Surrogate-model predictions

Task: estimate the ML-estimated HSE06 result for an interstitial Co atom adjacent to the Hf vacancy in monoclinic hafnium(IV) oxide in P2$_{1}$/c.
Answer: E$_{b}$ (V$_{Hf}$ (q = -4) + Co$_{i}$ (q = +2) -> (V$_{Hf}$-Co$_{i}$) (q = -2), positive means attraction) 4.19 eV

Task: estimate the ML-predicted HSE06 result for an interstitial Be atom adjacent to Ge incorporated on the Ga sublattice in InGaZnO$_{4}$ (indium gallium zinc oxide) in P2/m (ordered arrangement of the alloy atoms).
Answer: E$_{b}$ (p-type limit, E$_{F}$ = E$_{v}$, positive means attraction) -0.73 eV

Q: What does ML-HSE06 give for an interstitial Cu atom adjacent to Nb incorporated on the Al sublattice in corundum (aluminum(III) oxide)?
A: The E$_{b}$ (Nb$_{Al}$ (q = -2) + Cu$_{i}$ (q = -1) -> (Nb$_{Al}$-Cu$_{i}$) (q = -3), positive means attraction) is 1.13 eV.

Task: estimate the ML-HSE06 result for an interstitial Li atom adjacent to C incorporated on the Ga sublattice in GaN (gallium mononitride).
Answer: E$_{b}$ (C$_{Ga}$ (q = +1) + Li$_{i}$ (q = +1) -> (C$_{Ga}$-Li$_{i}$) (q = +2), positive means attraction) 0.32 eV

Q: What does ML-predicted HSE06 give for Sn incorporated on the Si sublattice adjacent to S incorporated on the C sublattice in 4H-carborundum?
A: The E$_{b}$ (S$_{C}$ (q = +2) + Sn$_{Si}$ (q = 0) -> (S$_{C}$-Sn$_{Si}$) (q = +2), positive means attraction) is -0.14 eV.

Task: estimate the estimated HSE06 result for an interstitial Cr atom adjacent to F incorporated on the O sublattice in baddeleyite (zirconium(IV) oxide).
Answer: E$_{b}$ (F$_{O}$ (q = +1) + Cr$_{i}$ (q = +1) -> (F$_{O}$-Cr$_{i}$) (q = +2), positive means attraction) -0.18 eV